* YNi₂(110) [Fd3̄m]/Ba₃P₂O₈(0001) [R3̄m] interface: ML-r2SCAN+rVV10 with HSE06 band edges (remark: this method failed a lab check) electron injection barrier 1.74 eV